Properties predicted by machine learning for real and hypothetical materials (not simulated directly).

Li4MgPoO6 in C2, at 300 K by ML-DFT (r2SCAN) → isotopically pure lattice thermal conductivity 3.0 W/mK
Ba9Ca6Te5O10 in P-1, at 300 K by ML-r2SCAN+rVV10 → isotopically pure lattice thermal conductivity 1.5 W/mK
monoclinic Fe$_2$Hg$_2$GeSe$_7$S in Cm, temperature: 300 K by ML-r2SCAN+rVV10 → isotopically pure lattice thermal conductivity 0.8 W/mK
monoclinic V$_2$AsPSe$_8$ in Cm, temperature: 300 K by ML-r2SCAN+rVV10 → isotopically pure lattice thermal conductivity 2.3 W/mK
monoclinic Cs$_2$BiMnF$_6$ in C2/m, temperature: 300 K by ML-r2SCAN+U → isotopically pure lattice thermal conductivity 0.7 W/mK
CaMnGe2O6 in P41212, at 300 K by ML-r2SCAN+U → isotopically pure lattice thermal conductivity 4 W/mK
orthorhombic Mn$_5$GeO$_{12}$ in Cmmm, temperature: 300 K by ML-r2SCAN+U → isotopically pure lattice thermal conductivity 45 W/mK
orthorhombic Mg$_3$Si$_7$C$_8$ in Pccn, temperature: 300 K by ML-DFT (r2SCAN) → isotopically pure lattice thermal conductivity 24 W/mK
hexagonal Hf$_3$MoN$_6$ in P$\bar{6}$2m, temperature: 300 K by ML-DFT (r2SCAN) → isotopically pure lattice thermal conductivity 8 W/mK
rhombohedral Bi$_3$LuS$_6$ in R$\bar{3}$ by ML-DFT (r2SCAN) → average lattice thermal conductivity κ$_L$ at 300 K without isotope scattering (Boltzmann transport equation, r2SCAN) 1.2 W/mK
Rb3Bi6H12S4Br in P63mc, at 300 K by ML-DFT (r2SCAN) → isotopically pure lattice thermal conductivity 0.7 W/mK
Cd2SiO4 in Imma by ML-DFT (r2SCAN) → average lattice thermal conductivity κ$_L$ at 300 K without isotope scattering (Boltzmann transport equation, r2SCAN) 4 W/mK
HfAg3BiSe3S2 in P-1, at 300 K by ML-DFT (r2SCAN) → isotopically pure lattice thermal conductivity 0.5 W/mK
monoclinic Na$_2$TlNiO$_4$ in P2/m, temperature: 300 K by ML-r2SCAN+U → isotopically pure lattice thermal conductivity 6 W/mK
monoclinic Mn$_3$Se$_2$S$_4$ in P2$_1$/c by ML-r2SCAN+rVV10 → average lattice thermal conductivity κ$_L$ at 300 K without isotope scattering (Boltzmann transport equation, r2SCAN) 4 W/mK
hexagonal Sr$_5$(O$_2$)(PO$_4$)$_3$ in P6$_3$/m, temperature: 300 K by ML-DFT (r2SCAN) → isotopically pure lattice thermal conductivity 1.3 W/mK
Li4SiGe3Te4 in P-1, at 300 K by ML-r2SCAN+rVV10 → isotopically pure lattice thermal conductivity 1.6 W/mK
cubic Cs$_2$PbUO$_6$ in Fm$\bar{3}$m, temperature: 300 by ML-DFT (r2SCAN) → average lattice thermal conductivity κ$_L$ at 300 K without isotope scattering (Boltzmann transport equation, r2SCAN) 5 W/mK
orthorhombic Mg$_2$CdSe$_3$ in Cmc2$_1$ by ML-r2SCAN+rVV10 → average lattice thermal conductivity κ$_L$ at 300 K without isotope scattering (Boltzmann transport equation, r2SCAN) 6 W/mK
Sr4SnO6 in P42/nmc, at 300 K by ML-DFT (r2SCAN) → isotopically pure lattice thermal conductivity 2.7 W/mK
SiTeS4 in P1, at 300 K by ML-r2SCAN+rVV10 → isotopically pure lattice thermal conductivity 1.4 W/mK
monoclinic Na$_3$SiS$_3$ in P2$_1$/c by ML-DFT (r2SCAN) → average lattice thermal conductivity κ$_L$ at 300 K without isotope scattering (Boltzmann transport equation, r2SCAN) 0.7 W/mK
Ca5Hf2MgS4O6 in P-1, at 300 K by ML-DFT (r2SCAN) → isotopically pure lattice thermal conductivity 4 W/mK
orthorhombic MgSi$_3$C$_2$N$_2$ in Pmn2$_1$, temperature: 300 by ML-DFT (r2SCAN) → average lattice thermal conductivity κ$_L$ at 300 K without isotope scattering (Boltzmann transport equation, r2SCAN) 122 W/mK
rhombohedral Rb$_{16}$CdLi$_4$P$_8$ in R$\bar{3}$m, temperature: 300 by ML-DFT (r2SCAN) → average lattice thermal conductivity κ$_L$ at 300 K without isotope scattering (Boltzmann transport equation, r2SCAN) 0.5 W/mK
monoclinic CaMgPN$_3$ in Cc, temperature: 300 by ML-DFT (r2SCAN) → average lattice thermal conductivity κ$_L$ at 300 K without isotope scattering (Boltzmann transport equation, r2SCAN) 9 W/mK
tetragonal Ag$_4$ZrS$_4$ in I$\bar{4}$2m, temperature: 300 K by ML-DFT (r2SCAN) → isotopically pure lattice thermal conductivity 0.5 W/mK
trigonal SrZnNiF$_6$ in P312, temperature: 300 K by ML-DFT (r2SCAN) → isotopically pure lattice thermal conductivity 4 W/mK
trigonal Zr$_2$(CN$_2$)N$_2$ in P$\bar{3}$m1, temperature: 300 K by ML-DFT (r2SCAN) → isotopically pure lattice thermal conductivity 4 W/mK
orthorhombic Zn$_2$InNS$_2$ in Imm2, temperature: 300 K by ML-r2SCAN+rVV10 → isotopically pure lattice thermal conductivity 20 W/mK
cubic PtSeO in F$\bar{4}$3m, temperature: 300 by ML-DFT (r2SCAN) → average lattice thermal conductivity κ$_L$ at 300 K without isotope scattering (Boltzmann transport equation, r2SCAN) 34 W/mK
orthorhombic BaAl$_4$S$_7$ in Pmn2$_1$, temperature: 300 K by ML-DFT (r2SCAN) → isotopically pure lattice thermal conductivity 1.1 W/mK